BiOCl monolayer/VSe<sub>2</sub>; ML-r2SCAN+rVV10 with HSE06 band edges (remark: this method failed a lab check); E<sub>c</sub> − E<sub>F</sub> at the interface: 0.5 eV